Estimated by a model fitted to DFT

Q: What does ML-r2SCAN+rVV10 give for Fm-3m ScSe(100) on Fd-3m NdMg2(100)?
A: The work of separation is 1.21 J/m².

Task: estimate the ML-r2SCAN+rVV10 result for trigonal Ag<sub>2</sub>F(01-11) on top of tetragonal ZrO<sub>2</sub>(101) (remark: this method failed a lab check: work of separation).
Answer: work of separation 1.43 J/m²

Q: What does ML-r2SCAN+rVV10 give for orthorhombic NiSi(111) on top of fcc Pd(111)?
A: The work of separation is 4.45 J/m².

Q: What does ML-r2SCAN+rVV10 give for Pm-3m Ti3AlC(110) on P63/mmc Ti3Al(0001)?
A: The work of separation is 3.99 J/m².

Task: estimate the ML-r2SCAN+rVV10 result for cubic Fe(110) on top of cubic RuGe(100) (remark: this method failed a lab check: work of separation).
Answer: work of separation 3.73 J/m²

Q: What does ML-r2SCAN+rVV10 give for the Y(0001)/Ru-terminated RuSi(111) interface (remark: this method has passed no lab check, and failed one on pairs that react)?
A: The work of separation is 3.92 J/m².

Q: What does ML-r2SCAN+rVV10 give for fcc Pt(110) on top of cubic SrMg(111)?
A: The work of separation is 4.22 J/m².

Task: estimate the ML-r2SCAN+rVV10 result for fluorite-type NiSi<sub>2</sub>(110) on top of tetragonal MgH<sub>2</sub>(110) (remark: this method failed a lab check: work of separation).
Answer: work of separation 0.78 J/m²

Q: What does ML-r2SCAN+rVV10 give for the Tl(0001)/tungsten carbide-structured TaN(10−10) interface (remark: this method has passed no lab check, and failed one on pairs that react)?
A: The work of separation is 1.03 J/m².

Task: estimate the ML-r2SCAN+rVV10 result for P63/mmc Hf2S(10-12) on I4/m Ti4O5(001).
Answer: work of separation 2.6 J/m²

Task: estimate the ML-r2SCAN+rVV10 result for B2 YAg(100) on top of monoclinic Li<sub>3</sub>TaO<sub>4</sub>(001) (remark: this method failed a lab check: work of separation).
Answer: work of separation 1.36 J/m²

Q: What does ML-r2SCAN+rVV10 give for the Rh(001)/BeAl<sub>2</sub>O<sub>4</sub>(100) interface (remark: this method failed a lab check: a work of adhesion's change between two substrates)?
A: The work of separation is 1.98 J/m².

Q: What does ML-r2SCAN+rVV10 give for Fm-3m K2O(110) on P-4m2 CdZnTe2(100) [zincblende (110)]?
A: The work of separation is 1 J/m².

Q: What does ML-r2SCAN+rVV10 give for fcc Pt(110) on top of monoclinic SrGa<sub>4</sub>O<sub>7</sub>(001) (remark: this method failed a lab check: work of separation)?
A: The work of separation is 2.04 J/m².

Q: What does ML-r2SCAN+rVV10 give for the Sn(100)/BaO-terminated BaTiO<sub>3</sub>(001) interface (remark: this method failed a lab check: a work of adhesion's change between two substrates)?
A: The work of separation is 0.51 J/m².

Task: estimate the ML-r2SCAN+rVV10 result for delafossite PtCoO<sub>2</sub>(0001) on top of cubic NaCl(100) (remark: this method failed a lab check: work of separation).
Answer: work of separation 1.07 J/m²